β-Al1.25In0.5Ga0.25O3/β-Al1.25In0.25Ga0.5O3 heterostructure, strained to β-Ga2O3 (010) by an ML model of a dielectric-dependent hybrid+SOC (remark: this method failed a lab check) → valence band offset of β-Al1.25In0.5Ga0.25O3 with respect to β-Al1.25In0.25Ga0.5O3 -0.01 eV